Values estimated by a neural network

Within ML-r²SCAN, TbCd3Ni2Sb7O18 [R-3] is found to have a longitudinal sound velocity of 4.1 km/s.